crystal; symmetry; theory; AU
tetragonal La2YCu4Ag3Rh; I41/a, no. 88; ML-DFT-r2SCAN; 0.85